compound & space group & functional & result \\
\hline
Ba6GeO8 & Fm-3m, no. 225 & ML-r²SCAN & E_bind of the hole polaron 236 meV \\
FeLi2NaSi2O7 & C2/c, no. 15 & ML-r²SCAN & E(VB) − E(VB−1) 0.003 eV \\